Crystal; Space group; System; Theory; Result
K2CeZnSe4; #146; -; ML-r2SCAN+rVV10; hole effective mass mh* 2.18 m_0
LiMg2Sc2AsTe4; #12; carriers: holes; ML-HSE06 with spin-orbit coupling where it matters, averaged at 300 K, over all directions; average hole effective mass (HSE06) 0.35 m_0